Estimated by a model fitted to DFT

Al2O3 (space group C2/m), 0 state of interstitial W atoms, θ-phase
functional: surrogate r2SCAN
kinetic barrier to long-range diffusion: 0.8 eV

ZnTe (space group F-43m), migration of interstitial Br, zinc-blende, charge -1
functional: ML-predicted r2SCAN
kinetic barrier to long-range diffusion: 0.94 eV

La2O3, -1 state of the Ga interstitial, hexagonal
functional: estimated HSE06
diffusion barrier: 0.68 eV

zircon, ZrSiO4, +3 state of In interstitial
functional: ML-r2SCAN
hopping barrier for long-range diffusion: 0.39 eV

AlAs (space group F-43m), interstitial P atom with charge -1, zinc-blende
functional: ML-predicted HSE06
energy barrier for diffusion (excluding formation): 0.97 eV

YF3 (space group Pnma), N interstitial in the -1 charge state, orthorhombic
functional: ML-predicted HSE06
migration energy: 0.92 eV

fluorite-type NiSi2, In substituting Si and migrating via a Si vacancy
functional: estimated r2SCAN
long-range migration barrier: 1.8 eV

rock-salt MgO, interstitial B atoms in the +1 charge state
functional: ML-estimated r2SCAN
kinetic barrier to long-range diffusion: 1.92 eV